1. Cs2H6TeO6Cl2 (space group P21/c): ML-r²SCAN constant-volume specific heat capacity at 298 K 0.47 kJ/(kg K)
2. orthorhombic In<sub>2</sub>SnTi (space group Cmce, no. 64): ML-r²SCAN constant-volume specific heat capacity at 298 K 0.24 kJ/(kg K)
3. hexagonal B<sub>2</sub>Ga (space group P6/mmm, no. 191): ML-r²SCAN constant-volume specific heat capacity at 298 K 0.58 kJ/(kg K)
4. orthorhombic GaO<sub>3</sub>Y (space group Pnma, no. 62): ML-r²SCAN constant-volume specific heat capacity at 298 K 0.47 kJ/(kg K)
5. Ba2Ca6SiSn3 (space group Pnma): ML-r²SCAN constant-volume specific heat capacity at 298 K 0.32 kJ/(kg K)
6. monoclinic Ag<sub>2</sub>BeS<sub>2</sub>Se<sub>2</sub>Sn (space group C2, no. 5): ML-r2SCAN+rVV10 constant-volume specific heat capacity at 298 K 0.32 kJ/(kg K)
7. trigonal Al<sub>3</sub>C<sub>6</sub>FeN<sub>6</sub> (space group P-31m, no. 162): ML-r²SCAN constant-volume specific heat capacity at 298 K 0.86 kJ/(kg K)
8. cubic IrV<sub>2</sub> (space group Pm-3m, no. 221): ML-r²SCAN constant-volume specific heat capacity at 298 K 0.23 kJ/(kg K)
9. rhombohedral Co<sub>4</sub>NiPdTi<sub>2</sub> (space group R-3m, no. 166): ML-r²SCAN constant-volume specific heat capacity at 298 K 0.37 kJ/(kg K)
10. monoclinic Ni<sub>5</sub>S<sub>3</sub> (space group C2/c, no. 15): ML-r²SCAN constant-volume specific heat capacity at 298 K 0.46 kJ/(kg K)
11. Ba2Ru7O18 (space group P-1): ML-r²SCAN constant-volume specific heat capacity at 298 K 0.40 kJ/(kg K)
12. monoclinic Al<sub>2</sub>GaIn<sub>3</sub>O<sub>3</sub>Se<sub>6</sub> (space group Cc, no. 9): ML-r2SCAN+rVV10 constant-volume specific heat capacity at 298 K 0.33 kJ/(kg K)
13. tetragonal Au<sub>2</sub>Pd<sub>5</sub>Sb (space group I4/mmm, no. 139): ML-r²SCAN constant-volume specific heat capacity at 298 K 0.19 kJ/(kg K)
14. triclinic AgBaCaGaS<sub>4</sub> (space group P-1, no. 2): ML-r²SCAN constant-volume specific heat capacity at 298 K 0.39 kJ/(kg K)
15. monoclinic CoC<sub>10</sub>N<sub>3</sub>H<sub>9</sub>Cl<sub>2</sub> (space group C2, no. 5): ML-r2SCAN+rVV10 constant-volume specific heat capacity at 298 K 0.87 kJ/(kg K)
16. tetragonal AsCuMg (space group P4/nmm, no. 129): ML-r²SCAN constant-volume specific heat capacity at 298 K 0.44 kJ/(kg K)
17. monoclinic Cd<sub>3</sub>Ga<sub>2</sub>Hg<sub>4</sub>Se<sub>14</sub>Zn<sub>6</sub> (space group P2<sub>1</sub>/m, no. 11): ML-r2SCAN+rVV10 constant-volume specific heat capacity at 298 K 0.25 kJ/(kg K)
18. tetragonal lanthanum nickel borocarbide (space group I4/mmm, no. 139): ML-r²SCAN constant-volume specific heat capacity at 298 K 0.40 kJ/(kg K)
19. hexagonal AuO<sub>4</sub>V (space group P6<sub>3</sub>/mcm, no. 193): ML-r2SCAN+U constant-volume specific heat capacity at 298 K 0.35 kJ/(kg K)
20. Ta3Si (space group P-4c2): ML-r²SCAN constant-volume specific heat capacity at 298 K 0.16 kJ/(kg K)
21. monoclinic CaHfO<sub>6</sub>SrZr (space group P2<sub>1</sub>/m, no. 11): ML-r²SCAN constant-volume specific heat capacity at 298 K 0.41 kJ/(kg K)
22. tetragonal F<sub>4</sub>K<sub>2</sub>Mg (space group I4/mmm, no. 139): ML-r2SCAN+U constant-volume specific heat capacity at 298 K 0.87 kJ/(kg K)
23. orthorhombic Ca<sub>4</sub>Se<sub>3</sub>Te (space group Pmmm, no. 47): ML-r2SCAN+rVV10 constant-volume specific heat capacity at 298 K 0.36 kJ/(kg K)
24. Na2SeO3 (space group P-3): ML-r²SCAN constant-volume specific heat capacity at 298 K 0.71 kJ/(kg K)